Learned estimates of DFT results for materials that may not exist (not simulated directly)

an ML model of a learned potential run on amorphous Pd₃₇Si₂₀Se₄₃ (at.%) finished: specific mass = 4.12 g cm⁻³
an ML model of a learned potential run on amorphous Ga₃₉Sb₁₅Se₆S₄₀ (at.%) finished: specific mass = 4.17 g cm⁻³
an ML model of a learned potential run on amorphous As₁₃Te₈₇ (at.%) finished: specific mass = 5.77 g cm⁻³
an ML model of a learned potential run on amorphous Si61Mg39 oxynitride with 8% N finished: specific mass = 2.58 g cm⁻³
an ML model of a learned potential run on amorphous Al72As23Ta5 oxynitride with 28% N finished: specific mass = 3.75 g cm⁻³
an ML model of a learned potential run on amorphous (SrO)₀.₆₃₉(Ga₂O₃)₀.₂₃₈(Al₂O₃)₀.₀₈₂(Ta₂O₅)₀.₀₄₁ finished: specific mass = 4.46 g cm⁻³
an ML model of a learned potential run on amorphous As82Sr18 oxide finished: specific mass = 3.80 g cm⁻³
an ML model of a learned potential run on amorphous (Sc₂O₃)₀.₃₇(Ta₂O₅)₀.₂₅(Al₂O₃)₀.₂₃₁(SiO₂)₀.₁₄₈ finished: specific mass = 4.87 g cm⁻³
an ML model of a learned potential run on amorphous Si₀.₆₇Al₀.₃₃O₁.₂₅N₀.₃₉ finished: specific mass = 2.62 g cm⁻³
an ML model of a learned potential run on amorphous Ge₁₃As₄₆Te₄₁ (at.%) finished: specific mass = 5.10 g cm⁻³
an ML model of a learned potential run on amorphous (SiO₂)₀.₈₄₄(Al₂O₃)₀.₁₁₁(SrO)₀.₀₄₄ finished: specific mass = 2.36 g cm⁻³
an ML model of a learned potential run on amorphous Y63Ta29Si8 oxide finished: specific mass = 5.83 g cm⁻³